# Values estimated by a neural network for known or invented materials (not first-principles results)

ML-r2SCAN predicts that a-Si$_{89}$N$_6$O$_5$ (at.%, 2.374 g/cm3) (remark: a learned potential made the glass) has an ε(0) of 16.

ML-r2SCAN gives K$_2$AgPt$_5$Au$_4$O$_{12}$ [No. 6] a B$_0$ of 127 GPa.

ML-r2SCAN predicts that Ba2LaPr2Fe2Au8 [R3m] has an intrinsic resistivity at 300 K of 81 micro-ohm cm.

ML-HSE06 predicts that Bi$_4$Sc$_4$BFe$_7$O$_{24}$ [No. 88] has an electronic contribution to the dielectric constant of 5.4.

ML-r2SCAN predicts that the Mo(I) alloy at 550 K has a free energy of grain boundary segregation of -1.8 eV.

ML-r2SCAN predicts that a-Y$_2$O$_3$–Ta$_2$O$_5$–B$_2$O$_3$ (48 mol% Y$_2$O$_3$, 36 mol% Ta$_2$O$_5$, 16 mol% B$_2$O$_3$) (remark: a learned potential made the glass) has an ε(0) of 17.

ML-r2SCAN+D3 predicts that a-Ge$_{21}$Te$_{79}$ (at.%) (remark: a learned potential made the glass) has a per-atom formation energy of 0.1 eV atom⁻¹.

ML-r2SCAN with HSE06 band edges predicts that H in an interstitial position (H$_{\mathrm{i}}$) in Zn$_2$WO$_4$ [No. 15] (in the growth environment that most promotes this defect) (remark: further charges may be stable) has a formation energy for E$_F$ in the middle of the band gap of 1.0 eV.